Machine-learning estimates (not simulated directly):

MgFe₂F₈ (P-4); ML-r2SCAN+U; magnetisation μ_0M: 0.00 T
CsSrMnCl₆ (C2); ML-r2SCAN+U; magnetisation μ_0M: 0.16 T
Sr2IrGe (Amm2); ML-DFT-r2SCAN; magnetisation μ_0M: 0.02 T
GdFe₃Al₉ (C2/m); ML-DFT-r2SCAN; magnetisation μ_0M: 0.34 T
FeC8 (P6/mmm); ML-DFT-r2SCAN; magnetisation μ_0M: 0.00 T
Al₃GaFe₂NiMo (P4/nmm); ML-DFT-r2SCAN; magnetisation μ_0M: 0.00 T
Fe₃Co₂As₄ (C2/m); ML-DFT-r2SCAN; magnetisation μ_0M: 0.08 T
MnSiO₄ (Cmmm); ML-r2SCAN+rVV10; magnetisation μ_0M: 0.00 T